Throughout this document, values are a machine-learned model's estimates of what the named functional would produce, not calculations or measurements. Some random noise has been added.

The ML-predicted HSE06 value of the Eb (> 0 is attractive) for neutral defects for the Sn_In–Te_P complex in ZB indium(III) phosphide is 0.3 eV.
The predicted binding energy (positive if they attract) (between neutral defects) for indium-site boron paired with interstitial nitrogen in zinc-blende InP (F-43m), using ML-predicted HSE06, is 2.1 eV.
For a bismuth–titanium defect pair (Bi$_{\mathrm{Y}}$–Ti$_{\mathrm{Y}}$) in cubic yttrium sesquioxide, the ML-predicted HSE06 binding energy (neutral defects, isolated defects minus complex) is 1.3 eV.
Q: What is the ML-predicted HSE06 E$_b$ (> 0 is attractive) for neutral pair from neutral constituents for Ca on B's site next to interstitial W in cubic BAs (F-43m)? A: 2.9 eV.
ML-predicted HSE06 binding energy E_b (neutral defects, energy released on pairing) for B on the Al site adjacent to a missing O atom in theta-aluminum(III) oxide: 0.67 eV.
Turning to C on N's site next to P on N's site in wurtzite AlN (P63mc), the ML-predicted HSE06 pairing energy (isolated defects minus complex) for neutral pair from neutral constituents amounts to 1.2 eV.
In the ML-predicted HSE06 description of the complex formed by zinc-site silver and chlorine in an interstitial position in wurtzite zinc(II) oxide, the complex binding energy (positive = bound) for neutral pair from neutral constituents is 1.4 eV.
Entry for a palladium–copper defect pair (Pdᵢ–Cuᵢ) in tungstenite (S₂W) (P6₃/mmc): ML-predicted HSE06 binding energy Eb for neutral pair from neutral constituents (energy cost of separating the pair) = 0.6 eV.
System: Be on Ga's site next to interstitial Ta in wurtzite GaN (P63mc); functional: ML-predicted HSE06; E_b for neutral pair from neutral constituents (energy released on pairing): 5.2 eV.
What does ML-predicted HSE06 give for the binding energy (positive if they attract) (between neutral defects) of a Hf dopant on a Sn site adjacent to a Mo interstitial in α-tin monoxide (P4/nmm, no. 129)? -0.2 eV.
If you need the complex binding energy for neutral defects (> 0 is attractive) for the Bi-Ta pair (Bi(N)–Ta(B)) in c-boron nitride, ML-predicted HSE06 gives -1.59 eV.
The ML-predicted HSE06 binding energy (positive if they attract) (between neutral defects) for As on S's site next to interstitial Ta in 2H-WS2 (P63/mmc) is 1.74 eV.
The entry for Al on Sc's site next to interstitial Zn in cubic Sc2O3 (Ia-3) records the ML-predicted HSE06 binding energy E_b (positive if bound) for neutral defects as 1.53 eV.
[ML-predicted HSE06] The binding energy (energy released when two neutral defects form a neutral pair) for WSe2 monolayer containing Cl substituting for Se and Be substituting for W as nearest neighbours is 2.9 eV.
